Surrogate-model predictions

m-HfO2, nearest-neighbour configuration of substitutional N on the O site and Li substituting for Hf by ML-estimated HSE06 (remark: shallow levels aren't counted) → thermodynamic charge transition level (+1/0) from the valence band 2.01 eV
θ-Al2O3, Hf atom occupying an Al site paired with a Cl interstitial by ML-predicted HSE06 (remark: shallow levels aren't counted) → -1/-2 ionization level above the VBM 6.13 eV